Estimated by a model fitted to DFT

According to ML-r2SCAN+rVV10, a film of tetragonal Ti2N(110) on hexagonal Tc(0001) has a W_sep of 4.46 J/m2.

According to ML-r2SCAN+rVV10, a film of B2 LiTl(110) on orthorhombic Ag2SO4(011) (remark: this method failed a lab check: work of separation) has a W_sep of 1.75 J/m2.